ML-r2SCAN meta-GGA predicts that ScNiC2 in Amm2 has an estimated band-gap energy of 0.0 eV.
ML-r2SCAN meta-GGA gives CdNa₂O₅S₄SiZn₅ in P1 an ε_elec from r2SCAN of 4.1.
ML-r2SCAN meta-GGA predicts that the Cu₂NbSi₂(201) surface in Cm has a work function Φ of 4.6 eV.
ML-r2SCAN+rVV10 predicts that the Ba₆GeO₂Sn(100) surface in P2₁/c has an E_surf of 0.5 J/m2.
an ML model of the study of adsorption in HSE06+D4 (starting from r2SCAN's structures) predicts that the AgNi₈Y₃(0001) surface in R3m has an E_ads(H) from HSE06+D4 of -1.0 eV.
ML-HSE06 hybrid DFT predicts that Cl₉K₃Ti₂ in Cmc2₁ has an electronic contribution to the dielectric constant of 2.9.
an ML model of a dielectric-dependent hybrid + SOC gives the interface of β-In₀.₅Al₁.₅O₃ with β-In₀.₅Al₀.₅GaO₃, (010) orientation, at the in-plane lattice constant of β-Al₁.₂₅Ga₀.₇₅O₃ (remark: this method failed a lab check) a VBO (first layer relative to the second layer) of -0.5 eV.
ML-r2SCAN+rVV10 predicts that glassy Ga₁₆S₃Sb₇₅Si₆ (remark: a learned potential made the glass) has a per-atom formation energy of 0.1 eV/atom.
ML-HSE06 + SOC predicts that the interface of In₀.₀₆₂₅Ga₀.₉₃₇₅As₀.₆₈₇₅Sb₀.₃₁₂₅ with MgSe₀.₇₅S₀.₂₅, (110) orientation, at the in-plane lattice constant of InP (remark: this method failed a lab check) has a CBO (second layer relative to the first layer) of 0.7 eV.
ML-r2SCAN meta-GGA gives Ge₄₀MgMn₂V₁₄Zn₇ in F222 an E_f of -0.1 eV/atom.
ML-r2SCAN with HSE06's shift predicts that glassy Ga₂₂Ge₄₂Se₃₆ (remark: a learned potential made the glass; this method failed a lab check) has an estimated Tauc gap of 0.8 eV.
ML-HSE06 hybrid DFT predicts that amorphous Ge21Si10Te54Se15 (remark: a learned potential made the glass) has an estimated E_g excluding tail states of 1.5 eV.
ML-r2SCAN meta-GGA gives the crystalline W₃Al/amorphous HfO₂ interface, with 4.5 O/nm² at the interface (remark: a learned potential made the glass; this method failed a lab check) an effective workfunction Φ_eff of 4.1 eV.
ML-r2SCAN meta-GGA gives AlCrMg₂Se₄ in I4̄ an E_f of -1.0 eV/atom.
ML-HSE06 hybrid DFT gives CoCrMgMnN₄ in P4mm an estimated band-gap energy of 0.0 eV.
ML-r2SCAN+rVV10 with HSE06 band edges gives single-layer Bi₂Se₃ supported on TiS₂ (remark: this method failed a lab check) a Schottky barrier Φ_n of 0.4 eV.
ML-r2SCAN meta-GGA gives Na8SrCaSb2P2 in P-1 (remark: without LO-TO splitting) a top zone-centre optical mode of 280 cm^-1.
ML-r2SCAN meta-GGA predicts that the N₂NbZr₃(001) surface in Cmcm has a CH₃ adsorption energy using the regularized-restored SCAN (r²SCAN) functional of -0.6 eV.
ML-r2SCAN+rVV10 gives single-layer ZrNCl supported on Ir (110) an unrelaxed separation energy per unit area of 0.6 J/m2.
ML-r2SCAN meta-GGA predicts that Fe4As2O7 in P-43m has a hole effective mass m_p* of 18 m₀.
ML-r2SCAN on a learned potential's paths gives B vacancy migration in B₂Ga₃Nb in C2 (path: the easiest) a migration energy of 1.9 eV.
ML-r2SCAN+rVV10 predicts that SrTl (110) (Pm3̄m) on a RbAgO (101) (I4/mmm) substrate (remark: this method failed a lab check) has an ideal work of separation of 0.8 J/m2.
ML-HSE06 + SOC predicts that the interface of InP with Al₀.₃₁₂₅Ga₀.₆₈₇₅P₀.₁₂₅Sb₀.₈₇₅, (001) orientation, at the in-plane lattice constant of In₀.₈₇₅Al₀.₁₂₅As (remark: this method failed a lab check) has a CBO (second layer relative to the first layer) of 0.7 eV.
ML-r2SCAN+rVV10 with HSE06 band edges predicts that a W (100) (Pm3̄n) contact on InGaN₂ (010) (Pmc2₁) [wurtzite (10-10)] (remark: this method failed a lab check) has a Schottky barrier Φ_n of -0.2 eV.